Surrogate-model predictions

Crystal & Space group & Case & Theory & Result \\
\hline
zinc-blende GaP & F-43m & vacancy on the P sublattice as a nearest neighbour of a single Mg atom replacing Ga & ML-HSE06 & binding energy (positive if they attract) (Fermi level at mid-gap) 0.99 eV \\
α-quartz SiO2 & - & Zr_Si-Be_i complex & ML-HSE06 & binding energy (positive if they attract) (Fermi level at the valence band's top) 0.39 eV \\
α-Al2O3 & - & Fe_Al-Sr_Al pair & ML-predicted HSE06 & fixed-charge binding energy (q = -1) 0.32 eV \\
rock-salt MgO & - & Mg on O's site next to Sb on Mg's site & estimated HSE06 & complex binding energy, Mg_O(-2) + Sb_Mg(+1) → Mg_O–Sb_Mg(-1) 3.51 eV \\